# Neural-network predictions for possibly hypothetical materials

With ML-r2SCAN+rVV10, we obtain for Zn0.08Si0.21As0.13Se0.58 glass (remark: a learned potential made the glass) an average nearest-neighbor bond length of 2.346 Å.
With ML-r2SCAN+rVV10, we obtain for amorphous Ta37Ti32Si19Au12 oxide (remark: a learned potential made the glass) an average nearest-neighbor bond length of 1.929 Å.
With ML-r2SCAN+rVV10, we obtain for Si0.14C0.68O0.03H0.15 glass (density 2.420 g/cm³) (remark: a learned potential made the glass) an average nearest-neighbor bond length of 1.615 Å.
Calculations on Ge0.16P0.19Te0.37Se0.28 glass with ML-r2SCAN+rVV10 (remark: a learned potential made the glass) yield an average nearest-neighbor bond length of 2.491 Å.
With ML-r2SCAN+rVV10, we obtain for amorphous In57Zn24Ge19 oxide (remark: a learned potential made the glass) an average nearest-neighbor bond length of 2.065 Å.
Calculations on Y0.73Zr0.14Ti0.13O1.635 glass with ML-r2SCAN+rVV10 (remark: a learned potential made the glass) yield an average nearest-neighbor bond length of 2.233 Å.
With ML-r2SCAN+rVV10, we obtain for Zr0.85Si0.15O2 glass (remark: a learned potential made the glass) an average nearest-neighbor bond length of 2.082 Å.
With ML-r2SCAN+rVV10, we obtain for silicon calcium oxynitride glass (Ca/(Si+Ca) = 0.06, N/(N+O) = 0.12) (remark: a learned potential made the glass) an average nearest-neighbor bond length of 1.706 Å.
With ML-r²SCAN, we obtain for non-crystalline Ta0.74Hf0.14Cu0.12 (remark: a learned potential made the glass) an average nearest-neighbor bond length of 2.974 Å.
Calculations on Ni0.41B0.16H0.43 glass with ML-r²SCAN (remark: a learned potential made the glass) yield an average nearest-neighbor bond length of 2.132 Å.
Calculations on amorphous Ta54Fe16Hf13Ti17 with ML-r²SCAN (remark: a learned potential made the glass) yield an average nearest-neighbor bond length of 2.934 Å.
Calculations on Ag0.29Ge0.14B0.28Se0.29 glass with ML-r2SCAN+rVV10 (remark: a learned potential made the glass) yield an average nearest-neighbor bond length of 2.518 Å.
With ML-r2SCAN+rVV10, we obtain for Ge0.18Sb0.16Se0.57S0.09 glass (remark: a learned potential made the glass) an average nearest-neighbor bond length of 2.457 Å.
Calculations on Ag0.24Ta0.15Si0.61 glass with ML-r2SCAN+rVV10 (remark: a learned potential made the glass) yield an average nearest-neighbor bond length of 2.641 Å.
Calculations on amorphous Al81Co19 oxide with ML-r2SCAN+rVV10 (remark: a learned potential made the glass) yield an average nearest-neighbor bond length of 1.830 Å.
With ML-r2SCAN+rVV10, we obtain for Al0.04C0.44O0.04H0.48 glass (density 1.916 g/cm³) (remark: a learned potential made the glass) an average nearest-neighbor bond length of 1.543 Å.